# Approximate values from a learned model for materials that may not exist (not first-principles results)

WIr/Ge(110) Schottky junction by ML-r2SCAN meta-GGA -> interface energy 1.01 J/m²
PdCu₃/c-BN(001) Schottky junction by ML-r2SCAN meta-GGA -> interface energy 4.68 J/m²
HfSi₂/Ge(110) Schottky junction by ML-r2SCAN meta-GGA -> interface energy 0.82 J/m²
YSe/GaSb(100) Schottky junction by ML-r2SCAN meta-GGA -> interface energy -0.03 J/m²
CaGe on In2AsP(001) by ML-r2SCAN meta-GGA -> interface energy -0.41 J/m²
CaAl₂/c-BN(001) Schottky junction by ML-r2SCAN meta-GGA -> interface energy 3.10 J/m²
AuCu/AlN(0001) Schottky junction by ML-r2SCAN meta-GGA -> interface energy 1.88 J/m²
HfC on AlGaN2(0001) by ML-r2SCAN meta-GGA -> interface energy -0.11 J/m²